cubic TbAs(100) on top of cubic MgO(100), fit 2; ML-r²SCAN+rVV10; shortest distance across 2.55 Å
tetragonal ZrS(001) on top of cubic Au(110), fit 2; ML-r²SCAN+rVV10; shortest distance across 2.63 Å